Estimates, from a fitted model

For each compound: ML-estimated highest phonon frequency ω_max [cm⁻¹]; ML-estimated Debye temperature [kelvin]; ML-estimated enthalpy of formation from the elements [eV per atom]; ML-estimated atomic volume [Å³]
tetragonal SnLa2Se2 (#139) 190 214 -1.77 30
Mg3TeO6 780 615 -2.47 10.7
MgMnO2 470 672 -2.58 10.2
CuAg0.8S 320 214 -0.20 17.7
CaMg(GeO3)2 880 519 -2.60 11.7
Zn0.97Cu0.03O 560 418 -1.78 12.0
SrCu4PbBr4O5 620 203 -1.12 19.8
cubic MgMn2N2 (#224) 630 535 -0.65 10.9